compound  functional  ideal work of separation (unrelaxed) [J m-2]
Ti(0001)/single-layer HfSe2 contact  ML-r²SCAN+rVV10  2.32
CoSi2(111)/single-layer BiOI contact  ML-r²SCAN+rVV10  0.28
NbS2/single-layer SnSe2 contact  ML-r²SCAN+rVV10  0.27
Rh(100)/single-layer GeS contact  ML-r²SCAN+rVV10  3.80
Ga(010)/single-layer BiOI contact  ML-r²SCAN+rVV10  0.26
monolayer HfS2 on As(01-12)  ML-r²SCAN+rVV10  0.34
Sb(01-12)/single-layer WSSe (Se side down) contact  ML-r²SCAN+rVV10  0.35
Co(10-10)/single-layer PdSe2 contact  ML-r²SCAN+rVV10  3.57
monolayer PdSe2 on In(001)  ML-r²SCAN+rVV10  0.68
monolayer WSi2N4 on Mo(110)  ML-r²SCAN+rVV10  0.88
IrO2(110)/single-layer Bi2Te3 contact  ML-r²SCAN+rVV10  1.39
TaS2/single-layer SnSe contact  ML-r²SCAN+rVV10  0.45
In(001)/single-layer GeS contact  ML-r²SCAN+rVV10  0.46
monolayer WSSe (S side down) on TaC(100)  ML-r²SCAN+rVV10  0.67
PdTe2/single-layer BiOBr contact  ML-r²SCAN+rVV10  0.22
As(0001)/single-layer phosphorene contact  ML-r²SCAN+rVV10  0.31
monolayer HfS2 on Al(111)  ML-r²SCAN+rVV10  0.51
ZrSiS/single-layer Bi2Se3 contact  ML-r²SCAN+rVV10  0.30
TiN(100)/single-layer Sb2Te3 contact  ML-r²SCAN+rVV10  0.70
Ir(100)/single-layer α-In2Se3 (octahedral In down) contact  ML-r²SCAN+rVV10  3.50
CoSi2(111)/single-layer PtSe2 contact  ML-r²SCAN+rVV10  0.71
Pb(110)/single-layer MoSSe (S side down) contact  ML-r²SCAN+rVV10  0.48
ZrSiTe/single-layer ZrS2 contact  ML-r²SCAN+rVV10  0.26
NiSi2(110)/single-layer Sb2Te3 contact  ML-r²SCAN+rVV10  0.56